# A fitted model's guesses (not first-principles results)

amorphous Ti62Zr38 oxynitride with 48% N; ML-r²SCAN+rVV10 (remark: a learned potential made the glass); energy of formation ΔEf -2.5 eV/atom